Surrogate-model predictions

Formula, Case, Functional, Charge-neutral pair binding energy [eV]
monoclinic HfO2, complex of a vacancy on the O sublattice and one Cu atom in an interstitial position at nearest-neighbour separation, estimated HSE06, 1.71